Estimates for ideal, clean interfaces

monoclinic LaNbO4(22-1) on a rhombohedral RbDyO2(10-14) substrate by ML-estimated r2SCAN+rVV10 => ideal work of separation (W_sep) 1.1 J/m^2
CaCu5-type YCo5(0001) on a NaCl-type ThP(100) substrate by ML-estimated r2SCAN+rVV10 => ideal work of separation (W_sep) 3.2 J/m^2